ML-r²SCAN with HSE06's shift predicts that amorphous tantalum barium zirconium germanium oxide (Ta0.79Ba0.12Zr0.05Ge0.04O2.275) (remark: a learned potential made the glass; this method failed a lab check) has a predicted Tauc band gap of 4.7 eV. ML-r²SCAN with HSE06's shift gives a-Hf-Se-Te (33 at.% Se and 19 at.% Te, balance Hf) (remark: a learned potential made the glass; this method failed a lab check) a predicted Tauc band gap of 2.2 eV. ML-r²SCAN with HSE06's shift gives amorphous Ti31Hf30In22Y17 oxide (remark: a learned potential made the glass; this method failed a lab check) a predicted Tauc band gap of 4.3 eV. ML-r²SCAN with HSE06's shift gives amorphous Zr49Si42Nb9 oxide (remark: a learned potential made the glass; this method failed a lab check) a predicted Tauc band gap of 4.8 eV. ML-r²SCAN with HSE06's shift gives a-Se-Sb-S (31 at.% Sb and 4 at.% S, balance Se) (remark: a learned potential made the glass; this method failed a lab check) a predicted Tauc band gap of 1.3 eV. ML-r²SCAN with HSE06's shift gives amorphous tantalum niobium bismuth oxide (Ta0.65Nb0.23Bi0.12O2.38) (remark: a learned potential made the glass; this method failed a lab check) a predicted Tauc band gap of 4.3 eV. ML-r²SCAN with HSE06's shift gives amorphous silicon phosphorus boron oxynitride (P/(Si+P+B) = 0.3, B/(Si+P+B) = 0.1, N/(N+O) = 0.56) (remark: a learned potential made the glass; this method failed a lab check) a predicted Tauc band gap of 5.0 eV. ML-r²SCAN with HSE06's shift gives a-SiMgON (34.8 at.% Si, 2.2 at.% Mg, 45.4 at.% O and 17.6 at.% N) (remark: a learned potential made the glass; this method failed a lab check) a predicted Tauc band gap of 5.6 eV.